According to ML-r²SCAN, Al₂Si₂O₇ in Fdd2 has an electron band mass of 0.5 m₀.

At the ML-r2SCAN+rVV10 level, NpBi₂Pd₂S₆ in C2/m shows an electron band mass of 1.7 m₀.

According to ML-r2SCAN+rVV10, C₆H₈ClN₃O₅ in P-1 has an electron band mass of 7 m₀.

At the ML-r2SCAN+rVV10 level, Si18H33N3O5 in P1 shows an electron band mass of 3 m₀.